{"formula": "β-Al0.5In0.5GaO3/β-Al0.5In0.25Ga1.25O3 on β-AlGaO3(−201)", "xc": "an ML model of a dielectric-dependent hybrid + SOC", "remark": "this method failed a lab check", "VBM of the first layer relative to the second layer [eV]": 0.27}